Properties predicted by machine learning for known or invented materials

With ML-r2SCAN+rVV10, we obtain for the CuZn (110)/TaN-terminated ditantalum nitride (11−21) interface (remark: this method failed a lab check) a work of separation of 3.13 J/m².
Calculations on Al3Sc(111) on O-ended PtCoO2(01−11) (delafossite structure) with ML-r2SCAN+rVV10 (remark: this method failed a lab check) yield a work of separation of 3.33 J/m².
Calculations on the lead (111)/strontium stannate (001) interface with ML-r2SCAN+rVV10 (remark: this method failed a lab check) yield a work of separation of 0.77 J/m².
Calculations on the hafnium (0001)/B-terminated scandium diboride (0001) interface with ML-r2SCAN+rVV10 (remark: this method failed a lab check) yield a work of separation of 6.49 J/m².
With ML-r2SCAN+rVV10, we obtain for the Cu3Au (111)/diniobium carbide (01−12) interface (remark: this method failed a lab check) a work of separation of 3.17 J/m².
Calculations on Fe(110) on WB(112) (α-MoB structure) with ML-r2SCAN+rVV10 (remark: this method failed a lab check) yield a work of separation of 4.62 J/m².
Calculations on the titanium (0001)/Ta-terminated ditantalum nitride (10−11) interface with ML-r2SCAN+rVV10 (remark: this method failed a lab check) yield a work of separation of 4.72 J/m².
Calculations on RuAl(110) on TiSi(001) (FeB structure) with ML-r2SCAN+rVV10 (remark: this method failed a lab check) yield a work of separation of 3.81 J/m².
Calculations on the tin (100)/zinc tungstate (010) interface with ML-r2SCAN+rVV10 (remark: this method failed a lab check) yield a work of separation of 0.44 J/m².
With ML-r2SCAN+rVV10, we obtain for the beryllium (0001)/Sn-terminated zirconium tin carbide (0001) interface (remark: this method failed a lab check) a work of separation of 2.12 J/m².
With ML-r2SCAN+rVV10, we obtain for Mg(0001) on CaTiO3(100) (orthorhombic perovskite structure) (remark: this method failed a lab check) a work of separation of 1.10 J/m².
Calculations on Sn(100) on PtSi(011) (MnP structure) with ML-r2SCAN+rVV10 (remark: this method failed a lab check) yield a work of separation of 1.50 J/m².
With ML-r2SCAN+rVV10, we obtain for the calcium (001)/β-gallia-type alumina (100) interface (remark: this method failed a lab check) a work of separation of 0.50 J/m².
With ML-r2SCAN+rVV10, we obtain for RuAl(110) on SiO2(0001) (quartz structure) (remark: this method failed a lab check) a work of separation of 0.31 J/m².
Calculations on the CuAu (101)/Mo-terminated trimolybdenum silicide (001) interface with ML-r2SCAN+rVV10 (remark: this method failed a lab check) yield a work of separation of 3.11 J/m².
Calculations on the cobalt (0001)/Sn-terminated titanium tin carbide (0001) interface with ML-r2SCAN+rVV10 (remark: this method failed a lab check) yield a work of separation of 2.96 J/m².
With ML-r2SCAN+rVV10, we obtain for the nickel (111)/Si-terminated pentatungsten trisilicide (110) interface (remark: this method failed a lab check) a work of separation of 4.00 J/m².
With ML-r2SCAN+rVV10, we obtain for the cobalt (0001)/Si-terminated trivanadium silicide (111) interface (remark: this method failed a lab check) a work of separation of 4.06 J/m².
With ML-r2SCAN+rVV10, we obtain for the CuAu (101)/zinc tungstate (010) interface (remark: this method failed a lab check) a work of separation of 0.71 J/m².
With ML-r2SCAN+rVV10, we obtain for the CuPd (110)/MoSi-terminated trimolybdenum silicide (001) interface (remark: this method failed a lab check) a work of separation of 3.83 J/m².
Calculations on Cu(001) on ThO2(111) (fluorite structure) with ML-r2SCAN+rVV10 (remark: this method failed a lab check) yield a work of separation of 1.02 J/m².
Calculations on the osmium (0001)/cuprous oxide (111) interface with ML-r2SCAN+rVV10 (remark: this method failed a lab check) yield a work of separation of 2.61 J/m².
With ML-r2SCAN+rVV10, we obtain for the zinc (0001)/B-terminated hafnium diboride (0001) interface (remark: this method failed a lab check) a work of separation of 2.44 J/m².
With ML-r2SCAN+rVV10, we obtain for the zinc (0001)/cadmium fluoride (111) interface (remark: this method failed a lab check) a work of separation of 0.52 J/m².
Calculations on the rhodium (001)/TaN-terminated ε-TaN-type tantalum nitride (0001) interface with ML-r2SCAN+rVV10 (remark: this method failed a lab check) yield a work of separation of 3.33 J/m².
Calculations on W(110) on Mo2N(100) (anti-anatase structure) with ML-r2SCAN+rVV10 (remark: this method failed a lab check) yield a work of separation of 4.61 J/m².
With ML-r2SCAN+rVV10, we obtain for the bismuth (0001)/yttrium orthoaluminate (100) interface (remark: this method failed a lab check) a work of separation of 0.42 J/m².
Calculations on Fe(110) on NaCl(001) (rock salt structure) with ML-r2SCAN+rVV10 (remark: this method failed a lab check) yield a work of separation of 0.47 J/m².
With ML-r2SCAN+rVV10, we obtain for the vanadium (110)/B-terminated niobium diboride (0001) interface (remark: this method failed a lab check) a work of separation of 6.14 J/m².
With ML-r2SCAN+rVV10, we obtain for the iridium (111)/vanadium nitride (110) interface (remark: this method failed a lab check) a work of separation of 3.96 J/m².
With ML-r2SCAN+rVV10, we obtain for the tin (100)/lanthanum aluminate (10−14) interface (remark: this method failed a lab check) a work of separation of 0.75 J/m².
With ML-r2SCAN+rVV10, we obtain for the calcium (111)/β-silicon nitride-type silicon nitride (0001) interface (remark: this method failed a lab check) a work of separation of 2.26 J/m².